A machine-learned model estimated all of the following values to approximate the stated functional; they are not calculations or measurements. Some random noise has been added.

Note on the first-neighbour pair formed by interstitial Sc and the W interstitial in Hf0.5Zr0.5O2 in hafnia's polar orthorhombic form, with Hf and Zr in alternate (001) planes: neutral complex binding energy with surrogate HSE06 is about 0.0 eV.
The neutral complex binding energy for substitutional Be on the Ti site and a single Zr atom replacing Ti in adjacent positions in the rutile TiO2 lattice, according to surrogate HSE06, is 0.71 eV.
In surrogate HSE06, the neutral binding energy (referenced to the two isolated neutral defects, positive if pairing is favoured) associated with the nearest-neighbour pair of Br substituting for N and the Ag_i defect in bulk hexagonal BN is 1.9 eV.
The surrogate HSE06 data give the pair dissociation energy (energy needed to split the neutral pair into isolated neutral defects) for a defect pair in polar orthorhombic HfO2 with a single In atom replacing Hf next to Si at a site normally held by O as 2.17 eV.
If you need the pair stabilization energy (energy saved by combining two neutral defects into a neutral complex) for cubic BN containing a single Bi atom replacing N and the Pd_B substitutional defect as nearest neighbours, surrogate HSE06 gives 2.33 eV.
With surrogate HSE06, the complex binding energy (sum of the two neutral formation energies minus that of the neutral pair) for a defect pair in HfSiO4 with the F interstitial next to one Co atom in place of a host Hf atom is 1.2 eV.
For reference, the surrogate HSE06 binding energy (cost of moving the two defects far apart, all species neutral) for Ti occupying one Zr site as a nearest neighbour of one Cu atom in an interstitial position in ZrSiO4 is about 1.2 eV.
As for the Cr interstitial paired with an interstitial O atom at nearest-neighbour distance in GaP (F-43m), the pair dissociation energy (energy needed to split the neutral pair into isolated neutral defects) with surrogate HSE06 comes out at 1.4 eV.
The defect binding energy (pair and separate parts all uncharged, positive means bound) for Bi occupying one S site next to N on the S sublattice in monolayer WS2, according to surrogate HSE06, is about 1.1 eV.
We consider Fe at an interstitial site next to a single W atom replacing B in bulk hexagonal BN (remark: all defects neutral), for which the surrogate HSE06 defect-defect binding energy is about 1.99 eV.
The table lists the surrogate HSE06 pairing energy (isolated neutral defects minus neutral pair, positive if bound) for Na on the Ga sublattice in the first coordination shell of an extra O atom between lattice sites in GaAs (F-43m) as 0.92 eV.
In surrogate HSE06, the neutral-state binding energy associated with As at a site normally held by O paired with one Cu atom in place of a host Y atom at nearest-neighbour distance in bixbyite Y2O3 is about 2.7 eV.
The surrogate HSE06 prediction for the neutral-state binding energy of bixbyite In2O3 with one Zn atom in place of a host In atom sitting right next to the Si_In substitutional defect is about 2.76 eV.
For SrTiO3 with In at a site normally held by Ti sitting right next to Ca occupying one Ti site, the association energy (energy released on pairing, with all species neutral) expected from surrogate HSE06 is about -0.4 eV.
Surrogate HSE06 predicts the complex binding energy (sum of the two neutral formation energies minus that of the neutral pair) for a complex of the Li interstitial and a single Pt atom replacing B at nearest-neighbour separation in bulk hexagonal BN to be 2.16 eV.
